Surrogate-model predictions

Si2N2O in Cmc21, vanadium migration by the interstitial mechanism, orthorhombic, charge +3 by estimated DFT-r2SCAN → migration barrier 0.82 eV